# ML estimates for possibly hypothetical materials

- BaCaCu2O4 [Amm2], at 300 K: ML-DFT (r2SCAN) isotopically pure lattice thermal conductivity 3.4 W/(m K)
- RbSnEu [C222₁], temperature: 300: ML-DFT (r2SCAN) mean lattice thermal conductivity with one isotope of each element at 300 K by the Boltzmann equation in r2SCAN 0.63 W/(m K)